Output of a DFT surrogate for possibly hypothetical materials:

amorphous Si–Mg–O–N (31.5 at.% Si, 5.1 at.% Mg, 53.9 at.% O and 9.5 at.% N) / ML-r2SCAN (remark: a learned potential made the glass) / predicted gap with tail states: 3.9 eV
amorphous Si66Y18La16 oxide / ML-r2SCAN (remark: a learned potential made the glass) / predicted gap with tail states: 4.6 eV
amorphous SiAsSe (atomic ratio Si:As:Se = 3:8:89) / ML-r2SCAN+D3 (remark: a learned potential made the glass) / predicted gap without tail states: 1.7 eV
amorphous Y–Si–La–O–N (20.6 at.% Y, 16.5 at.% Si, 4.1 at.% La, 35.8 at.% O and 22.9 at.% N) / ML-HSE06 (remark: a learned potential made the glass) / predicted gap with tail states: 4.0 eV
amorphous GeSiAsTeSe (atomic ratio Ge:Si:As:Te:Se = 32:8:13:41:6) / ML-HSE06 (remark: a learned potential made the glass) / predicted gap without tail states: 1.4 eV
amorphous Sc–Si–O–N (31 at.% Sc, 10.9 at.% Si, 37.8 at.% O and 20.3 at.% N) / ML-r2SCAN (remark: a learned potential made the glass) / predicted gap with tail states: 3.0 eV
amorphous Si–Ta–Al–O–N (23 at.% Si, 8.2 at.% Ta, 3.1 at.% Al, 54.5 at.% O and 11.2 at.% N) / ML-HSE06 (remark: a learned potential made the glass) / predicted gap with tail states: 3.8 eV
amorphous Si–La–Al–O (13.4 at.% Si, 12.7 at.% La, 11.2 at.% Al and 62.7 at.% O) / ML-r2SCAN (remark: a learned potential made the glass) / predicted gap with tail states: 4.4 eV
amorphous GeSbTeSe (atomic ratio Ge:Sb:Te:Se = 6:8:64:22) / ML-r2SCAN+D3 (remark: a learned potential made the glass) / predicted gap without tail states: 1.0 eV
amorphous GeTe (atomic ratio Ge:Te = 42:58) / ML-HSE06 (remark: a learned potential made the glass) / predicted gap without tail states: 1.2 eV
amorphous GaGeSbSe (atomic ratio Ga:Ge:Sb:Se = 14:18:21:47) / ML-HSE06 (remark: a learned potential made the glass) / predicted gap without tail states: 1.7 eV
amorphous SiSbTeSe (atomic ratio Si:Sb:Te:Se = 15:18:15:52) / ML-r2SCAN+D3 (remark: a learned potential made the glass) / predicted gap without tail states: 1.6 eV